Learned estimates of DFT results (not calculations)

CsCdInS3 (C222); ML-HSE06; predicted bandgap: 2.99 eV
InGa(NdO3)2 (R-3, rhombohedral); ML-HSE06 (remark: 4f levels left out); predicted bandgap: 5.10 eV